Estimated by a model fitted to DFT

The Si-on-O substitution and Sc at a site normally held by Hf side by side in monoclinic HfO2 in P21/c was studied in ML-predicted HSE06 (remark: shallow levels aren't counted), where its -2/-3 level, VBM-referenced equals 3.83 eV.